Surrogate-model predictions

We ran ML-predicted r²SCAN+rVV10 on tetragonal NbRu(101) on top of orthorhombic Mo2C(101) and found that its work of separation is 4.8 J/m².